Approximate values from a learned model for possibly hypothetical materials (not simulated directly)

With ML-r²SCAN+rVV10, we obtain for K$_3$TlI$_4$ (space group No. 229) a cohesive energy of 2.8 eV/atom. Calculations on CuScSnGa (space group No. 216) with ML-r2SCAN yield a wavelength (dip in reflectance) of 500 nm.